Q: What does ML-DFT (r2SCAN) give for AlZn on top of amorphous HfO2 (remark: a learned potential made the glass; this method failed a lab check)?
A: The effective work function is 3.49 eV.